At the ML-r2SCAN level, one iron and one aluminum atom with their lattice sites swapped in CrFeAl in I4mm (charge: 0) shows an energy to exchange two nearby atoms of 0.44 eV.

At the ML-r2SCAN+rVV10 level, one arsenic and one aluminum atom with their lattice sites swapped in ordered AlAs₀.₂₅P₀.₇₅ in P4̄3m (charge: 0) shows an energy to exchange two nearby atoms of 3.22 eV.

According to ML-r2SCAN, one niobium and one tantalum atom with their lattice sites swapped in ordered Ta₀.₂₅Nb₀.₇₅S₂ in R3̄m (charge: 0) has an energy to exchange two nearby atoms of -0.04 eV.

According to ML-r2SCAN, one magnesium and one palladium atom with their lattice sites swapped in Pd₂Mg₃ in P3̄m1 (charge: 0) has an energy to exchange two nearby atoms of 1.56 eV.

According to ML-r2SCAN, one zinc and one magnesium atom with their lattice sites swapped in Mg₂Y₅Zn₉ in P4/nmm (charge: 0) has an energy to exchange two nearby atoms of 0.31 eV.

At the ML-r2SCAN level, one iridium and one tellurium atom with their lattice sites swapped in IrTeO₄ in I4₁md (charge: 0) shows an energy to exchange two nearby atoms of 1.55 eV.

At the ML-r2SCAN level, one magnesium and one vanadium atom with their lattice sites swapped in Mg₃V₂O₈ in Cmce (charge: 0) shows an energy to exchange two nearby atoms of 4.87 eV.

At the ML-r2SCAN level, one nickel and one nitrogen atom with their lattice sites swapped in Ni₇NSi₈ in P1̄ (charge: 0) shows an energy to exchange two nearby atoms of 0.98 eV.

At the ML-r2SCAN level, one magnesium and one zinc atom with their lattice sites swapped in ordered Mg₀.₈Zn₀.₂O in I4/m (charge: 0) shows an energy to exchange two nearby atoms of -0.12 eV.

According to ML-r2SCAN+rVV10, Ag and Hg on each other's sites in Ag2HgSnSe4 in I-42m (charge: 0) has an energy to exchange two nearby atoms of 0.08 eV.

At the ML-r2SCAN level, one sulfur and one germanium atom with their lattice sites swapped in GeS₂ in I4̄2d (charge: 0) shows an energy to exchange two nearby atoms of 5.09 eV.

According to ML-r2SCAN, Pd and Ge on each other's sites in Sc3PdGe3 in C2/m (charge: 0) has an energy to exchange two nearby atoms of 1.12 eV.

According to ML-r2SCAN, one iron and one manganese atom with their lattice sites swapped in Mn₂FeAl₃ in P4/mmm (charge: 0) has an energy to exchange two nearby atoms of 0.27 eV.

At the ML-r2SCAN level, one aluminum and one gallium atom with their lattice sites swapped in Ga₂Al₉ in P2₁/c (charge: 0) shows an energy to exchange two nearby atoms of 0.01 eV.

According to ML-r2SCAN, one boron and one nickel atom with their lattice sites swapped in Ni₁₂GaB₅ in P6̄2m (charge: 0) has an energy to exchange two nearby atoms of 2.36 eV.

According to ML-r2SCAN, one cesium and one bromine atom with their lattice sites swapped in C₄H₄BrCsN₂O₃ in P2₁/c (charge: 0) has an energy to exchange two nearby atoms of 3.71 eV.

According to ML-r2SCAN, Re and Si on each other's sites in FeRe4Si2 in Pnnm (charge: 0) has an energy to exchange two nearby atoms of 1.87 eV.

According to ML-r2SCAN, one germanium and one ruthenium atom with their lattice sites swapped in RuGeO₄ in I4₁/a (charge: 0) has an energy to exchange two nearby atoms of 1.59 eV.

At the ML-r2SCAN level, one yttrium and one gold atom with their lattice sites swapped in Y₄AuGe₈ in Pmm2 (charge: 0) shows an energy to exchange two nearby atoms of 2.94 eV.

According to ML-r2SCAN, one antimony and one magnesium atom with their lattice sites swapped in CaMg₂Sb₂ in Pnma (charge: 0) has an energy to exchange two nearby atoms of 3.25 eV.

At the ML-r2SCAN level, Ca and C on each other's sites in Ca2SnCN4 in P21/m (charge: 0) shows an energy to exchange two nearby atoms of 4.10 eV.

According to ML-r2SCAN, one gallium and one zinc atom with their lattice sites swapped in Sr₃Zn₄Ga₈B₃ in P3̄ (charge: 0) has an energy to exchange two nearby atoms of 0.16 eV.

At the ML-r2SCAN level, one rhodium and one titanium atom with their lattice sites swapped in TiRhAs in Pnma (charge: 0) shows an energy to exchange two nearby atoms of 2.36 eV.

At the ML-r2SCAN level, one niobium and one platinum atom with their lattice sites swapped in NbMn₄Pt₁₅ in P4/mmm (charge: 0) shows an energy to exchange two nearby atoms of 1.23 eV.

At the ML-r2SCAN level, one titanium and one oxygen atom with their lattice sites swapped in TiO₂ in Pnma (charge: 0) shows an energy to exchange two nearby atoms of 8.25 eV.

At the ML-r2SCAN level, In and Ir on each other's sites in Y4IrIn in F-43m (charge: 0) shows an energy to exchange two nearby atoms of 1.55 eV.

According to ML-r2SCAN, one selenium and one aluminum atom with their lattice sites swapped in Al₉Se₂ in Pbam (charge: 0) has an energy to exchange two nearby atoms of 1.59 eV.

At the ML-r2SCAN level, one hafnium and one nickel atom with their lattice sites swapped in Hf₄Co₃Ni in R3̄m (charge: 0) shows an energy to exchange two nearby atoms of 1.95 eV.

According to ML-r2SCAN, Pu and Pt on each other's sites in Pu5Pt3 in P63/mcm (charge: 0) has an energy to exchange two nearby atoms of 2.31 eV.

According to ML-r2SCAN, one iron and one palladium atom with their lattice sites swapped in FePd in P4/mmm (charge: 0) has an energy to exchange two nearby atoms of 0.46 eV.

According to ML-r2SCAN, one indium and one silver atom with their lattice sites swapped in Ag₃In in Pm3̄m (charge: 0) has an energy to exchange two nearby atoms of 0.33 eV.

According to ML-r2SCAN+rVV10, S and Ca on each other's sites in Ca2SeS in P4/mmm (charge: 0) has an energy to exchange two nearby atoms of 9.03 eV.